Estimates from a network trained on simulations (not simulated directly).

Cu3VSi2 (No. 123) / ML-r2SCAN / real relative permittivity (n² − k²) at 633 nm: 3.3
Mg4Pd2Sc (No. 123) / ML-r2SCAN / real relative permittivity (n² − k²) at 633 nm: -10.0
Sn8In2P (No. 8) / ML-r2SCAN / real relative permittivity (n² − k²) at 633 nm: -8.0
La2Ir2Ge2As (C2/m) / ML-r2SCAN / real relative permittivity (n² − k²) at 633 nm: 5.6
ordered HgSe0.5S0.5 (No. 115) / ML-r2SCAN+rVV10 / real relative permittivity (n² − k²) at 633 nm: 9.0
DyLa5Sb2Se7 (No. 79) / ML-r2SCAN+rVV10 / real relative permittivity (n² − k²) at 633 nm: 5.1
AlY3 (No. 221) / ML-r2SCAN / real relative permittivity (n² − k²) at 633 nm: -9.5
CuMg3La (No. 11) / ML-r2SCAN / real relative permittivity (n² − k²) at 633 nm: -13.7
CuY2Ge3 (No. 25) / ML-r2SCAN / real relative permittivity (n² − k²) at 633 nm: -0.8
Ni8Ge2Sb (No. 71) / ML-r2SCAN / real relative permittivity (n² − k²) at 633 nm: -7.6
LaGe4As2Pd2RuPt2 (I-4m2) / ML-r2SCAN / real relative permittivity (n² − k²) at 633 nm: 6.3
Cu5NiIn4 (P4/mmm) / ML-r2SCAN / real relative permittivity (n² − k²) at 633 nm: -10.7
SnPt2Sb2Te (No. 4) / ML-r2SCAN+rVV10 / real relative permittivity (n² − k²) at 633 nm: 17.7
KTi3In4Cu12Au9 (P4mm) / ML-r2SCAN / real relative permittivity (n² − k²) at 633 nm: -6.9
CoIrPt2 (R3m) / ML-r2SCAN / real relative permittivity (n² − k²) at 633 nm: -22.0
Al9Sc2Y (No. 18) / ML-r2SCAN / real relative permittivity (n² − k²) at 633 nm: -1.6
Ga7Al8Ho8P (No. 59) / ML-r2SCAN / real relative permittivity (n² − k²) at 633 nm: 2.1
AlPt2Ni3 (No. 164) / ML-r2SCAN / real relative permittivity (n² − k²) at 633 nm: -10.1
Mg3CuZn2 (Cmmm) / ML-r2SCAN / real relative permittivity (n² − k²) at 633 nm: -32.0
Co2Zr6Sc (No. 71) / ML-r2SCAN / real relative permittivity (n² − k²) at 633 nm: -1.1
Sn8Al3Sc2Mg2C (No. 166) / ML-r2SCAN / real relative permittivity (n² − k²) at 633 nm: -10.3
Pd2AgMgY8 (No. 123) / ML-r2SCAN / real relative permittivity (n² − k²) at 633 nm: -5.3
Zn3LiY (No. 146) / ML-r2SCAN / real relative permittivity (n² − k²) at 633 nm: -9.8
Ga12Pt7Sr2 (No. 174) / ML-r2SCAN / real relative permittivity (n² − k²) at 633 nm: -5.0